Estimated by a model fitted to DFT

We ran ML-predicted r2SCAN+rVV10 on a NdCd (111) [Pm3̄m]/LaGaO₃ (110) [Pnma] junction (remark: this method failed a lab check: work of separation) and found that its work of separation is 2.16 J/m².
We ran ML-predicted r2SCAN+rVV10 on a FePt (101) [P4/mmm]/MgS (100) [Fm3̄m] junction (remark: this method failed a lab check: work of separation) and found that its work of separation is 0.94 J/m².
We ran ML-predicted r2SCAN+rVV10 on a Ca₃VN₃ (001) [Cmcm]/B₆O (101̄1) [R3̄m] junction and found that its work of separation is 3 J/m².
We ran ML-predicted r2SCAN+rVV10 on an YPt₃ (100) [Pm3̄m]/MgGeAs₂ (001) [I4̄2d] junction (remark: this method failed a lab check: work of separation) and found that its work of separation is 3.25 J/m².
We ran ML-predicted r2SCAN+rVV10 on a GdVO₄ (100) [I4₁/amd]/ZrO₂ (101) [P4₂/nmc] junction and found that its work of separation is 1.42 J/m².
We ran ML-predicted r2SCAN+rVV10 on a Co₂AlSi₂ (112̄0) [P3̄m1]/CsHgF₃ (100) [Pm3̄m] junction (remark: this method failed a lab check: work of separation) and found that its work of separation is 2.82 J/m².
We ran ML-predicted r2SCAN+rVV10 on an YGa₂ (101̄1) [P6/mmm]/Rb₃AuO (100) [Pm3̄m] junction (remark: this method failed a lab check: work of separation) and found that its work of separation is 0.92 J/m².
When a LaMg (111) [Pm3̄m]/Ta₂C (011̄1) [P3̄m1] junction is calculated with ML-predicted r2SCAN+rVV10, the work of separation is 2.41 J/m².
When a V₃Sn (100) [Pm3̄n]/Ta₄N₅ (001) [I4/m] junction is calculated with ML-predicted r2SCAN+rVV10, the work of separation is 3.22 J/m².
We ran ML-predicted r2SCAN+rVV10 on Pnma TiB(001) on Fm-3m CaSe(100) (remark: this method failed a lab check: work of separation) and found that its work of separation is 1.41 J/m².
We ran ML-predicted r2SCAN+rVV10 on a Ti₂GaN (0001) [P6₃/mmc]/PdAs₂ (100) [Pa3̄] junction and found that its work of separation is 3.83 J/m².
We ran ML-predicted r2SCAN+rVV10 on a ZnGeAs₂ (110) [I4̄2d]/Ba₂ZnAs₂ (010) [Ibam] junction and found that its work of separation is 0.67 J/m².